Task: estimate the ML-r2SCAN result for La3Y6Mg5ZnNi48 (space group P1).
Answer: plasma frequency 2.15 eV

Q: What does ML-r2SCAN+rVV10 give for amorphous Si$_{0.54}$Zn$_{0.27}$Ge$_{0.19}$O$_{1.73}$ (remark: a learned potential made the glass)?
A: The formation energy is -2.42 eV/atom.